All results below come from a machine-learned surrogate that estimates what the named method would give; none is a calculation or measurement. Some random noise has been added.

When Cu(111) on MoO3(100) (molybdite structure) with 0.20 ML of Cl trapped beneath the film (remark: not checked against measurements) is treated with ML-predicted r2SCAN, the interfacial work of separation (both surfaces relaxed, impurity retained by the one that binds it more strongly) is 0.5 J/m2.
Estimated film-substrate work of separation (including relaxation, with the impurity remaining on the surface where it is more stable) for the Pd(111)/BeAl2O4(100) (olivine structure) junction incorporating 9.7 atoms/nm² of Cl (remark: this method failed a lab check: a work of adhesion's change between two substrates) (ML-predicted r2SCAN+rVV10): about 1.1 J/m2.
Evaluating the interfacial work of separation for TiAl(101) on ZrO2-ended BaZrO3(001) (cubic perovskite structure) with 12.5 atoms of S per square nanometre where the two meet (remark: this method failed a lab check: a work of adhesion's change between two substrates) with ML-predicted r2SCAN+rVV10 gives 0.4 J/m2.
For the work of separation (relaxed, with the impurity staying on whichever surface gives the lower energy) for an overlayer of Au(111) on MoB(112) (α-MoB structure) with a sheet density of 8.7e14 S atoms per cm² at the buried interface (remark: not checked against measurements), the ML-predicted r2SCAN value is about 0.00 J/m2.
Estimated work of separation after relaxation for Cr(110)/VC(110) (rock salt structure) with O at 0.58 monolayer coverage between film and substrate (remark: not checked against measurements) (ML-predicted r2SCAN): 1.3 J/m2.
[ML-predicted r2SCAN+rVV10] The relaxed work of separation (cost per unit area of detaching the film, with the impurity on the more favourable face) for the Pt(001)/corundum-type In2O3(0001) interface with 5.7 atoms of Cr per square nanometre (remark: this method failed a lab check: a work of adhesion's change between two substrates) is 3.2 J/m².
With the ML-predicted r2SCAN+rVV10 functional, the relaxed separation work for the Ni(001)/PtCoO2(01-12) (delafossite structure) interface with an amount of Cl equivalent to 0.59 ML (remark: this method has passed no lab check, and failed one on pairs that react) works out to about 0.7 J/m2.
